Estimates, from a fitted model

For each compound: ML-estimated thermal conductivity [W/mK]; ML-estimated volume per atom [Å^3]; ML-estimated heat of formation [eV/atom]; ML-estimated Debye temperature [K]; ML-estimated linear thermal expansion coefficient [10⁻⁶/K]
AgFSe$_2$ = 0.9 20.7 -0.57 160 23
titanium triselenide (TiSe$_3$) = 2.1 21.3 -1.01 233 15
YbFeN$_2$O$_6$ (R$\bar{3}$) = 2.7 12.86 -1.38 306 16
Sr$_{0.5}$Cd$_{0.5}$Cl$_2$ = 0.9 26.6 -2.07 201 21
Ho1.99Co0.01Te3 (Ia-3) = 1.4 33.0 -1.56 188 12
NaErTe$_2$ = 1.7 31.0 -1.47 191 19
Mn3Ge2Te6 = 1.6 27.6 -0.34 156 13
terbium(III) selenide (Tb$_2$Se$_3$) = 1.4 24.7 -2.11 239 13
Ca$_2$CuGeO$_5$ = 4.0 12.64 -2.41 458 9
PrLuZn$_3$O$_6$ = 4.6 13.19 -2.69 391 8
Ti$_3$Ge$_4$Se$_9$S$_2$ = 1.2 22.5 -0.78 221 14
Zr1.11Ti0.01Cu0.98Sb0.9 = 11 18.67 -0.59 316 12
NiTi2O5 (Cmcm) = 4.0 11.10 -2.77 607 9
RbPb$_2$Cl$_5$ = 0.47 28.5 -1.50 147 34
VIn$_2$Te$_4$ = 0.9 31.1 -0.42 150 14
Bi$_4$O$_5$F$_2$ = 1.2 16.13 -1.58 212 16
FeCuBO$_4$ = 6.1 9.82 -1.82 510 8.0
HCl$_{0.9}$Te$_{0.1}$ = 1.0 18.97 -0.54 160 37
NdPd3O4 = 5.6 12.58 -1.55 367 9
Ti$_2$Ru = 30 15.26 -0.50 425 9
osmium tetrafluoride (OsF$_4$) (Cmmm) = 3.4 13.24 -1.68 224 18
CsAsSe$_3$ = 0.72 33.0 -0.59 127 31
NaAg$_9$Te$_5$ = 0.22 24.0 -0.20 139 24
Y3In4Ni3 = 16 20.6 -0.52 276 14